Neural-network predictions for possibly hypothetical materials.

Within ML-HSE06, MgSc2Al2As4S [R3m, No. 160] is found to have an estimated band gap of 0.9 eV. La2ZrO5 [Cmcm, No. 63] was studied in ML-HSE06, where its estimated band gap equals 5.2 eV. Within ML-HSE06, Sr2MgH2S2 [I4/mmm] is found to have an estimated band gap of 3.7 eV. Within ML-HSE06, Y2Hf12H6N7 [P2, No. 3] is found to have an estimated band gap of 0.0 eV. CrV4O12 [C2/c] was studied in ML-HSE06, where its estimated band gap equals 2.0 eV. Al2CrO6 [I-42m, No. 121] was studied in ML-HSE06, where its estimated band gap equals 3.3 eV. Within ML-HSE06, AsSeS2 [P1] is found to have an estimated band gap of 2.2 eV. Within ML-HSE06, NaLiBe6BiBO10 [Pmm2, No. 25] is found to have an estimated band gap of 3.7 eV.